Approximate values: calculated results with some random noise added.

The hole barrier from the first layer into the second that approximate dielectric-dependent hybrid + spin-orbit coupling assigns to the β-In0.5Al0.5GaO3/β-Al0.5In0.25Ga1.25O3 heterojunction, pseudomorphic on β-Al0.25In0.25Ga1.5O3(010) (remark: this method failed a lab check: barrier for holes) is 0.3 eV.
The approximate r2SCAN functional places the shift of the band offsets (In0.5Ga0.5As less InP) for Sb in place of As or P at the interface of In0.5Ga0.5As on InP(001) (1.43×10¹⁴ per cm²) at about 0.0 eV.
The approximate r2SCAN+rVV10 value of the work of separation for Au(001) on Ti-ended Ti2SC(0001) (211 MAX structure) is about 4.4 J/m².
The approximate HSE06 result for the migration barrier (in all three dimensions) of Al(i) diffusion in zinc telluride (ZnTe) (charge state +1) is 0.8 eV.
The approximate HSE06 (Ansatz, on a learned potential's structure, mesh ang: 24) value of the segregation energy per defect for the W Σ3(112) grain boundary with Si substituted at the tight site is -0.41 eV.
With approximate r2SCAN, the migration barrier (along [1 0 0]) for Co(i) diffusion in ordered ferroelectric HZO (charge state +3) (remark: At the highest saddle the closed shell isn't the lowest electronic state; If the spin changes on the way, to 2 unpaired electrons, the barrier in r2SCAN in the smaller cell could be as low as 3.18 eV; If the spin changes on the way, to 4 unpaired electrons, the barrier in r2SCAN could be as low as 2.86 eV; If the spin changes on the way, to 4 unpaired electrons, the barrier in HSE06 could be as low as 2.88 eV) is 3.9 eV.
When magnesium substituting for copper paired with magnesium substituting for copper (MgCu–MgCu) in cuprite (cuprous oxide) (remark: the host may rearrange around Mg_Cu–Mg_Cu(0)) is treated with approximate HSE06, the transition level below conduction band (+2/0) is about 0.96 eV.
The approximate r2SCAN number for the segregation energy per defect of a Σ27(552) grain boundary in Mo with O in hole 3 and its roomy atom taken out and S for its tight atom is -2.2 eV.
Within the approximate r2SCAN approximation, the vacancy formation energy for Vac(Nb)-mediated Mg(Nb) diffusion in niobium (Nb) takes the value about 3.1 eV.
